Estimates, from a fitted model

# ML-estimated Debye temperature [K]; ML-estimated highest Γ-point phonon frequency [cm-1]; ML-estimated average atomic volume [Å³]; ML-estimated formation enthalpy [eV/atom]; ML-estimated fusion temperature [K]
Pr₁₀Pb₉S₂₇ = 236 300 24.2 -1.5 1500
CeInCu₄ = 279 241 16.36 -0.25 1200
Pr₄TaBr₃O₇ = 302 677 17.67 -3.3 1900
Ca2Mn12As7 = 315 288 16.41 -0.45 1400
Cr₀.₆₂Ir₀.₃₈ (Pm3̄n) = 412 296 13.01 -0.11 2000
TiB₁.₈₇₁₅Si₀.₀₉₈₅ = 1143 884 8.86 -1.0 3200
Ga₃Bi₄Pt₃ = 166 203 22.5 -0.38 890
Sb₀.₅Mo₀.₅Si₂ = 564 433 16.05 -0.20 1600
Si0.4Mo5P0.6C2 = 465 665 12.46 -0.24 2300
Ba2Pd (Pnma) = 121 120 39.3 -0.44 890
NiB₂ = 743 860 7.75 -0.15 1700
SrGe₃Au = 258 213 21.3 -0.41 1100
Ba₂CuTe₀.₁W₀.₉O₆ = 341 834 13.36 -2.5 1900
LuAgMn₄ (F4̄3m) = 295 265 16.23 -0.09 1500
Zr₀.₉₉Y₀.₀₁Re₂ = 292 275 17.28 -0.33 3100
LiIO₂ = 242 763 15.32 -1.1 790